{"compound": "AgMg(110) on top of In2O3(01−12) (corundum structure)", "method": "ML-r²SCAN+rVV10", "remark": "this method failed a lab check", "ideal work of separation [J m⁻²]": 1.93}